Estimates for ideal, clean interfaces

At the ML-predicted r2SCAN+rVV10 level, P21/m HfSe3(001) on Cc Cu2GeS3(010) shows a separation work of 0.38 J/m2.
According to ML-predicted r2SCAN+rVV10, ScSe(100) [Fm-3m] on a Bi2Se3O10(110) [C2/c] substrate (remark: this method failed a lab check: work of separation) has a separation work of 1.15 J/m2.
At the ML-predicted r2SCAN+rVV10 level, P-3m1 HfTe2(0001) on P3221 CaIr2P2(0001) (remark: this method failed a lab check: work of separation) shows a separation work of 0.92 J/m2.
According to ML-predicted r2SCAN+rVV10, the Sc(0001)/SrF2(110) (fluorite structure) interface (remark: this method failed a lab check: a work of adhesion's change between two substrates) has an ideal work of separation (W_sep) of 0.84 J/m2.
According to ML-predicted r2SCAN+rVV10, Ta2N(10-10) [P-31m] on a SrCO3(101) [Pnma] substrate (remark: this method failed a lab check: work of separation) has a separation work of 1.3 J/m2.
According to ML-predicted r2SCAN+rVV10, K2PdCl4(001) [P4/mmm] on an AlF3(01-12) [R-3c] substrate has a separation work of 0.17 J/m2.
At the ML-predicted r2SCAN+rVV10 level, ScRh3(110) [Pm-3m] on a La2Zr2O7(110) [Fd-3m] substrate (remark: this method failed a lab check: work of separation) shows a separation work of 1.43 J/m2.
At the ML-predicted r2SCAN+rVV10 level, Mo5Si3(101) [I4/mcm] on a KAuO2(011) [Pmmm] substrate (remark: this method failed a lab check: work of separation) shows a separation work of 2.79 J/m2.
At the ML-predicted r2SCAN+rVV10 level, P6/mmm YB2(10-11) on Immm Na2PtO2(010) (remark: this method failed a lab check: work of separation) shows a separation work of 1.45 J/m2.
According to ML-predicted r2SCAN+rVV10, Pnnm NiSb2(010) on R-3m NaYS2(0001) (remark: this method failed a lab check: work of separation) has a separation work of 0.4 J/m2.
According to ML-predicted r2SCAN+rVV10, InTe(111) [Fm-3m] on a V3S(110) [I-42m] substrate has a separation work of 1.55 J/m2.
According to ML-predicted r2SCAN+rVV10, the Fe(110)/Cu2O(111) (cuprite structure) interface (remark: this method failed a lab check: a work of adhesion's change between two substrates) has an ideal work of separation (W_sep) of 2.68 J/m2.